Surrogate-model predictions for possibly hypothetical materials (not first-principles results)

[ML-DFT-PBEsol] Sn4Ag2Fe2TiLa2 (P-6m2): elastic shear modulus = 38.9 GPa
[ML-DFT (r2SCAN)] neodymium scandium iodide NdScI3 (C2/m): r2SCAN electronic dielectric constant = 8.4